Values estimated by a neural network for materials that may not exist (not first-principles results).

[ML-r²SCAN] trigonal Ga2CoCu3PAu3 [P3m1]: reflection dip wavelength λ_dip = 500 nm
[ML-r²SCAN] hexagonal LaRh3AuB [P6/mmm]: reflection dip wavelength λ_dip = 545 nm
[ML-r²SCAN] tetragonal YTm2ZrFe4O16 [I-4m2]: reflection dip wavelength λ_dip = 553 nm
[ML-r²SCAN] hexagonal Mo4AuGeC2 [P-6m2]: reflection dip wavelength λ_dip = 444 nm
[ML-r²SCAN] tetragonal Sr5Si2Sb [I4/mcm]: reflection dip wavelength λ_dip = 558 nm
[ML-r²SCAN] monoclinic La4PtAu2 [C2/m]: reflection dip wavelength λ_dip = 404 nm
[ML-r²SCAN] orthorhombic Hf3In2Ga [Pbcm]: reflection dip wavelength λ_dip = 529 nm
[ML-r²SCAN] triclinic In5Ti [P-1]: reflection dip wavelength λ_dip = 533 nm
[ML-r²SCAN+rVV10] InSnS2 [I4/mcm]: reflection dip wavelength λ_dip = 527 nm
[ML-r²SCAN] LiCu [P-6m2]: reflection dip wavelength λ_dip = 540 nm
[ML-r²SCAN] monoclinic Ca2Ir2Mg3Ga [Cm]: reflection dip wavelength λ_dip = 493 nm
[ML-r²SCAN] tetragonal PtPd2Cu [I4/mmm]: reflection dip wavelength λ_dip = 481 nm
[ML-r²SCAN] orthorhombic GeW2O6 [Cmcm]: reflection dip wavelength λ_dip = 472 nm
[ML-r²SCAN] tetragonal IrCdGa4 [I41/amd]: reflection dip wavelength λ_dip = 468 nm
[ML-r²SCAN] hexagonal Ca3Rh2IrZn3 [P-62m]: reflection dip wavelength λ_dip = 460 nm
[ML-r²SCAN+U] cubic Cu3CdV4O12 [Im-3]: reflection dip wavelength λ_dip = 515 nm
[ML-r²SCAN] monoclinic Sr2AgSi [P21/m]: reflection dip wavelength λ_dip = 434 nm
[ML-r²SCAN] tetragonal CaMnCuGe2 [I-4m2]: reflection dip wavelength λ_dip = 595 nm
[ML-r²SCAN] PdTiV [Fmm2]: reflection dip wavelength λ_dip = 435 nm
[ML-r²SCAN] BaCuPt2 [Cmcm]: reflection dip wavelength λ_dip = 499 nm
[ML-r²SCAN+rVV10] Sr3Au2P2 [C2/m]: reflection dip wavelength λ_dip = 633 nm
[ML-r²SCAN] Y3P8Zn [R3m]: reflection dip wavelength λ_dip = 556 nm
[ML-r²SCAN] tetragonal TaNbMnRu [P4mm]: reflection dip wavelength λ_dip = 576 nm
[ML-r²SCAN] monoclinic Cu2PdSe3 [C2/m]: reflection dip wavelength λ_dip = 442 nm
[ML-r²SCAN] Ga3IrCu2Sn3 [P-62m]: reflection dip wavelength λ_dip = 490 nm
[ML-r²SCAN] NiAg2Zn5 [I4/mmm]: reflection dip wavelength λ_dip = 592 nm
[ML-r²SCAN] tetragonal Mg2Ir5AlSi2 [P4/mbm]: reflection dip wavelength λ_dip = 485 nm
[ML-r²SCAN] tetragonal CaIrZnP2 [I-4m2]: reflection dip wavelength λ_dip = 510 nm
[ML-r²SCAN] tetragonal SrNiSiGe2 [I-4m2]: reflection dip wavelength λ_dip = 634 nm
[ML-r²SCAN] cubic SrPt3O4 [Pm-3n]: reflection dip wavelength λ_dip = 518 nm
[ML-r²SCAN] tetragonal Nb2NiPt9 [P4/mmm]: reflection dip wavelength λ_dip = 562 nm
[ML-r²SCAN+rVV10] monoclinic Sc8Se6S [Cm]: reflection dip wavelength λ_dip = 407 nm